Output of a DFT surrogate for possibly hypothetical materials:

With ML-r2SCAN+rVV10 with HSE06 band edges, we obtain for the ScAlN2(100) [wurtzite (11-20)]/TiO2(110) [P4_2/mnm] heterojunction a valence band discontinuity ΔEv (positive if higher in ScAlN2) of 1.51 eV.

Calculations on the ZrS3(001)/SnWO4(010) heterojunction with ML-r2SCAN+rVV10 with HSE06 band edges yield a valence band discontinuity ΔEv (positive if higher in ZrS3) of -1.06 eV.

With ML-r2SCAN+rVV10 with HSE06 band edges, we obtain for the ZnSe(110)/AgCu2PS4(010) heterojunction a valence band discontinuity ΔEv (positive if higher in ZnSe) of -0.09 eV.

With ML-r2SCAN+rVV10 with HSE06 band edges, we obtain for the ZnIn2Se4(100)/PdSe2(001) heterojunction a valence band discontinuity ΔEv (positive if higher in ZnIn2Se4) of -1.44 eV.